According to ML-DFT (r2SCAN), GaTa₃N₆ [R3̄] has an electronic contribution to the dielectric constant from r2SCAN of 9.9.

According to ML-hybrid DFT (HSE06), La₂NiZrO₆ [P2₁/c] has an optical dielectric constant of 4.47.

According to ML-DFT (r2SCAN), ScO₂ [Pnma] has an optical dielectric constant of 4.84.

At the ML-DFT (r2SCAN) level, RbSrAsO₃ [P2₁3] shows an electronic contribution to the dielectric constant from r2SCAN of 2.84.

At the ML-DFT (r2SCAN) level, Al₂HfS₅ [I4₁/amd] shows an electronic contribution to the dielectric constant from r2SCAN of 6.16.

At the ML-DFT (r2SCAN) level, Zn₂GaPN₄ [I4̄] shows an electronic contribution to the dielectric constant from r2SCAN of 5.16.

At the ML-PBEsol+U level, Fe2CuAu3O9 [Cmmm] shows an optical dielectric constant of 12.3.

According to ML-DFT (r2SCAN), Ga₃PTe₃ [Pmn2₁] has an electronic contribution to the dielectric constant from r2SCAN of 10.4.

At the ML-DFT (r2SCAN) level, HfNS [R3̄m] shows an electronic contribution to the dielectric constant from r2SCAN of 7.65.

At the ML-DFT (r2SCAN) level, Hf2SiO6 [C2/c] shows an optical dielectric constant of 3.88.

At the ML-DFT (r2SCAN) level, Ba₆Ge₃Sb₂N₄ [P2₁/c] shows an optical dielectric constant of 9.0.

According to ML-HSE06, on the structure from r2SCAN+U, MgSrSiO₄ [Pnma] has an optical dielectric constant of 2.73.

According to ML-DFT (r2SCAN), CdZnAs₄ [Cc] has an electronic contribution to the dielectric constant from r2SCAN of 11.6.

At the ML-r2SCAN and r2SCAN+rVV10 level, Fe₂Se₂Te [I4₁md] shows an optical dielectric constant of 10.0.

According to ML-DFT (r2SCAN), CdSiAsP [I2₁2₁2₁] has an optical dielectric constant of 10.3.

At the ML-r2SCAN+U and HSE06 level, MnCu₅GeAsO₁₀ [P2₁] shows an optical dielectric constant of 4.40.